Estimates for ideal, clean interfaces

compound, functional, remark, work of interfacial separation [J/m2]
C2/m Sb2AsS2(20-1) on Pnma La2TiO5(100), ML-r2SCAN+rVV10, -, 0.81
trigonal Ni2In3 (10-10)/chalcopyrite MgGeP2 (101) interface, ML-r2SCAN+rVV10, this method failed a lab check: work of separation, 1.95
orthorhombic V3B4 (001)/fcc Au (110) interface, ML-r2SCAN+rVV10, -, 3.83
Pm-3m BaNbO3(110) on P213 PtAl(110), ML-r2SCAN+rVV10, -, 1.64
trigonal AlPO4 (0001)/trigonal HfS2 (0001) interface, ML-r2SCAN+rVV10, -, 0.19
cubic LaRh2 (100)/hexagonal TlInS2 (10-10) interface, ML-r2SCAN+rVV10, this method failed a lab check: work of separation, 1.57
orthorhombic RbO (001)/tetragonal La2O2Te (103) interface, ML-r2SCAN+rVV10, -, 0.27
cubic LiBr (100)/monoclinic Zn2V2O7 (021) interface, ML-r2SCAN+rVV10, -, 0.38
cubic TaIr3 (110)/trigonal TiTe2 (0001) interface, ML-r2SCAN+rVV10, -, 1.96
fcc Th (100)/hexagonal HfB2 (11-20) interface, ML-r2SCAN+rVV10, -, 3.95
tetragonal CuInSe2 (110)/tetragonal PtS (101) interface, ML-r2SCAN+rVV10, -, 0.84
tetragonal TaP (101)/orthorhombic GeAsSe (001) interface, ML-r2SCAN+rVV10, this method failed a lab check: work of separation, 1.18